Nb(100) on BaMg$_2$As$_2$(0001) by ML-r2SCAN+rVV10 with HSE06 band edges (remark: this method failed a lab check) -> n-type barrier height 0.20 eV
Fm-3m Al(110) on R-3m RbPrSe2(10-14) by ML-r2SCAN+rVV10 with HSE06 band edges (remark: this method failed a lab check; 4f levels left out) -> n-type barrier height 0.60 eV
Pnma TiB(001) on Fm-3m CaTe(100), fit 2 by ML-r2SCAN+rVV10 with HSE06 band edges (remark: this method failed a lab check) -> n-type barrier height 0.38 eV
I4/mmm TiAl3(112) on Pnma Ca2Sn(100) by ML-r2SCAN+rVV10 with HSE06 band edges (remark: this method failed a lab check) -> n-type barrier height 0.26 eV
Ti$_3$AlN(110) on AgYTe$_2$(001) by ML-r2SCAN+rVV10 with HSE06 band edges (remark: this method failed a lab check) -> n-type barrier height 0.33 eV
Pm-3m TmIn3(110) on Fm-3m MgO(100), fit 2 by ML-r2SCAN+rVV10 with HSE06 band edges (remark: this method failed a lab check; 4f levels left out) -> n-type barrier height 2.14 eV
Fm-3m Ag(100) on Fm-3m LiI(100) by ML-r2SCAN+rVV10 with HSE06 band edges (remark: this method failed a lab check) -> n-type barrier height 2.47 eV
Zn(0001) on CuAlTe$_2$(110) by ML-r2SCAN+rVV10 with HSE06 band edges (remark: this method failed a lab check) -> n-type barrier height 1.40 eV
TaIrTe$_4$(001) on GdInO$_3$(11-20) by ML-r2SCAN+rVV10 with HSE06 band edges (remark: this method failed a lab check; 4f levels left out) -> n-type barrier height 1.58 eV
Pm-3m ZrIr3(110) on R3m GeTe(11-20) by ML-r2SCAN+rVV10 with HSE06 band edges (remark: this method failed a lab check) -> n-type barrier height 0.61 eV
hexagonal C(0001) on GaF$_3$(11-20) by ML-r2SCAN+rVV10 with HSE06 band edges (remark: this method failed a lab check) -> n-type barrier height 0.11 eV
P63/mmc V2AlC(0001) on Cm AlGa3N4(010) [wurtzite (11-20)] by ML-r2SCAN+rVV10 with HSE06 band edges (remark: this method failed a lab check) -> n-type barrier height 1.02 eV
In(110) on K$_2$Te(110), fit 3 by ML-r2SCAN+rVV10 with HSE06 band edges (remark: this method failed a lab check) -> n-type barrier height 0.95 eV
Fm-3m YB12(111) on F-43m TaRuSb(110) by ML-r2SCAN+rVV10 with HSE06 band edges (remark: this method failed a lab check) -> n-type barrier height 0.56 eV
Au(111) on Nd$_2$O$_2$S(0001) by ML-r2SCAN+rVV10 with HSE06 band edges (remark: this method failed a lab check; 4f levels left out) -> n-type barrier height 2.24 eV
I4/mmm WSi2(001) on P21/c La2SiO5(100), fit 2 by ML-r2SCAN+rVV10 with HSE06 band edges (remark: this method failed a lab check) -> n-type barrier height 2.20 eV
Nb$_3$Se$_4$(10-10) on RuAl$_2$(001) by ML-r2SCAN+rVV10 with HSE06 band edges (remark: this method failed a lab check) -> n-type barrier height 0.72 eV
hexagonal C(0001) on SnSe$_2$(0001) by ML-r2SCAN+rVV10 with HSE06 band edges (remark: this method failed a lab check) -> n-type barrier height 0.15 eV
Fe(100) on BeSe(110) by ML-r2SCAN+rVV10 with HSE06 band edges (remark: this method failed a lab check) -> n-type barrier height 1.32 eV
CaAg(111) on orthorhombic BaTiO$_3$(100) by ML-r2SCAN+rVV10 with HSE06 band edges (remark: this method failed a lab check) -> n-type barrier height 0.18 eV
NbB$_2$(10-11) on InAs(110) by ML-r2SCAN+rVV10 with HSE06 band edges (remark: this method failed a lab check) -> n-type barrier height -0.51 eV
NiGe(101) on tetragonal PbTiO$_3$(100) by ML-r2SCAN+rVV10 with HSE06 band edges (remark: this method failed a lab check) -> n-type barrier height 0.66 eV
Pnnm NiSb2(101) on P4/nmm ThOTe(001) by ML-r2SCAN+rVV10 with HSE06 band edges (remark: this method failed a lab check) -> n-type barrier height -0.05 eV
CuAl$_2$(110) on LiF(100) by ML-r2SCAN+rVV10 with HSE06 band edges (remark: this method failed a lab check) -> n-type barrier height 4.89 eV